Values estimated by a neural network for materials that may not exist (not simulated directly).

Compound, Space group, Case, Functional, Remark, Result
RbHfGaCu3O8, Imm2, -, ML-DFT-r2SCAN, -, high-frequency dielectric constant 6.05
strontium metaborate, R-3c, -, ML-DFT-r2SCAN, without LO-TO splitting, ω_max(Γ) 1515 cm^-1
La5B4, R-3m, -, "ML-r2SCAN, quasi-harmonic to first order", -, r2SCAN-calculated average linear thermal expansivity at T = 300 K 10.7 ppm/K
SeO2(100) [P4_2/mbc] grown on InP(110) [F-43m], -, -, ML-r2SCAN+rVV10 with HSE06 band edges, -, VBO (film − the substrate) -2.73 eV
Ca2TmRuO6 (calcium thulium ruthenium oxide), C2, -, ML-r2SCAN and HSE06, -, εs 17.6
Ba2Ca2Sb9Ru4, P-31m, "neutral Ca vacancy, Ca-rich", ML-DFT-r2SCAN, -, ΔEf 3.33 eV
Hf3GeO8, I-42m, H interstitial (H_{i}), "an ML model of the study of a defect (r2SCAN, against HSE06's band edges)", further charges may be stable, defect formation energy at mid-gap under the most favorable growth conditions 1.46 eV
CdSe(110) [F-43m] grown on PbCl2(101) [Pnma], -, -, ML-r2SCAN+rVV10 with HSE06 band edges, -, VBO (film − the substrate) 1.81 eV
K2ZnHfSe4 (potassium zinc hafnium selenide), P2/m, -, ML-DFT-r2SCAN, -, me* 0.46 m_0
MnSc4O7 (manganese scandium oxide), Cm, -, ML-DFT-HSE06, -, estimated band gap 3.52 eV
β-Ga2O3(-201)/Sc5Sn3 interface, -, -, ML-r2SCAN with HSE06 band edges, this method failed a lab check, n-type barrier height -0.25 eV
Ba8Sc2Al8O23 (barium scandium aluminum oxide), P2_1/m, at a temperature of 300 K, ML-DFT-r2SCAN, -, kL (no isotope scattering) 1.80 W/(m·K)
LiMg2Hf9N12 (lithium magnesium hafnium nitride), P-3m1, -, ML-DFT-r2SCAN, -, estimated band gap 0.00 eV
YbNd3Ge13P4Rh10, P-6, -, ML-DFT-r2SCAN, -, B0 140 GPa
"crystalline CdY/amorphous HfO2, interfacial oxygen 2 nm⁻²", -, -, ML-DFT-r2SCAN, a learned potential made the glass; this method failed a lab check, effective work function 3.40 eV
ErZrCrB6 (erbium zirconium chromium boride), Pbam, (100)-oriented surface, ML-DFT-r2SCAN, -, work function 4.14 eV
La3Nd13O24, C2, -, ML-DFT-HSE06, 4f levels left out, estimated band gap 5.05 eV
Li3LaTeS2, Cm, -, ML-r2SCAN+rVV10, without LO-TO splitting, ω_max(Γ) 406 cm^-1
Li6ZrTa3Ga3C3O10, R3m, -, ML-DFT-r2SCAN, -, ρ(300 K) 33.9 μΩ cm
Zn-Rh-Pt compound Zn5Rh2Pt, I4/mmm, -, ML-DFT-r2SCAN, -, estimated band gap 0.00 eV
C8H4B2S6, P21/c, at 300 K, ML-r2SCAN+rVV10, -, kL (no isotope scattering) 2.15 W/(m·K)
Cs3PO4, I-42m, -, ML-DFT-r2SCAN, -, εs 8.2
Cd3AsTe2, I4/mmm, -, ML-r2SCAN+rVV10, -, Drude plasma energy ħΩ_p 3.83 eV
monoclinic tungsten trioxide-structured WO3(−101)–Ir(001) interface, -, -, ML-r2SCAN+rVV10, this method failed a lab check, interface separation energy 0.78 J/m2
a-La0.43Hf0.33Zr0.24Ox, -, -, ML-DFT-r2SCAN, a learned potential made the glass, static dielectric constant ε0 23.0
SrCa2Ni, Cmcm, -, ML-DFT-r2SCAN, -, average linear thermal expansivity at T = 300 K 18.3 ppm/K
Hf7O9 (hafnium oxide), C2/m, (10-2)-oriented surface, ML-DFT-r2SCAN, -, work function 2.80 eV
NbPO4, I4_1md, -, ML-DFT-r2SCAN, -, B0 160 GPa
rhombohedral trifluoride-structured AlF3(10−10)–Hf(0001) interface, -, -, ML-r2SCAN+rVV10, this method failed a lab check, interface separation energy 1.24 J/m2
barium calcium tungsten oxide, I4/m, H interstitial (H_{i}), ML-r2SCAN with HSE06 band edges, further charges may be stable, (0/+) charge transition level above the VBM 3.78 eV
Sr6AlN5 (strontium aluminum nitride), P6_3/mcm, "neutral vacant N site (VN), N-rich conditions", ML-DFT-r2SCAN, -, ΔEf 1.28 eV
AgCoO2(10-10) [P6_3/mmc] grown on CaHBr(001) [P4/nmm], -, -, ML-r2SCAN+rVV10 with HSE06 band edges, -, VBO (film − the substrate) 0.87 eV